Surrogate-model predictions for materials that may not exist:

orthorhombic Y2PdZnGa4 (space group Amm2, orthorhombic) by ML-DFT (r2SCAN) -> visible light transmittance of a 10 nm film 21 %
MgBeAl3BO8 (space group Pmn21) by ML-r2SCAN shifted to the HSE06 gap -> birefringence Δn at 589 nm 0.012
LiBr(100) [Fm-3m] grown on CaZrO3(010) [Pnma] by ML-r2SCAN+rVV10 with HSE06 band edges -> CBO (LiBr relative to CaZrO3) 1.4 eV
La2Zr2O7(110) [Fd-3m] grown on Ca3GeO(121) [Imma], fit 3 by ML-r2SCAN+rVV10 with HSE06 band edges -> CBO (La2Zr2O7 relative to Ca3GeO) 0.2 eV
triclinic C9H9Br3N2O3 (space group P-1, triclinic) by ML-r2SCAN with spin–orbit coupling -> valence-band spin-splitting coefficient α 0.000 eV Å
InAlP (12.5% In)/Ge heterojunction grown on GaAs(001) by ML-HSE06 with spin–orbit coupling -> estimated band gap of Ge 0.7 eV
monoclinic Ba4YNi3O12 (space group Cm, monoclinic) by ML-r2SCAN+U -> theoretical density 6.1 g cm⁻³
TaC6 (space group R-3m) by ML-DFT (r2SCAN) -> single-crystal elastic constant C44 130 GPa
CdIn2Te2Se2 (space group C2), at 300 K by ML-r2SCAN+rVV10 -> lattice heat diffusivity 2.4 mm²/s
triclinic ZrFe3RhN (space group P-1, triclinic) by ML-DFT (r2SCAN) -> average volume per atom 13 Å³ per atom
Na2Ni2Sn2Ge5O15 (space group P4332) by ML-DFT (r2SCAN) -> phonon contribution to the Helmholtz free energy (T = 298 K) 39 meV atom⁻¹
triclinic tantalum triselenide (space group P-1, triclinic) by ML-r2SCAN+rVV10 -> bulk modulus of elasticity 33 GPa